Estimates from a network trained on simulations for real and hypothetical materials (not first-principles results).

At the ML-PBEsol level, hexagonal SrPd₂Zn₃ in P6/mmm shows a Young modulus of 93 GPa.
At the ML-r2SCAN level, orthorhombic Sc₂Al₄V₁₂CuRh₃ in Pmmm shows a maximum spin moment within an atomic sphere of 1.11 μ_B.
According to ML-r2SCAN, tetragonal Ce₄PaS₁₀ in I4/m has a crystallographic density D_x of 5.17 g cm⁻³.
At the ML-r2SCAN level, monoclinic Pb₃SnO₅ in P2₁ shows an average energy of the polar longitudinal-optic modes of 40.3 meV.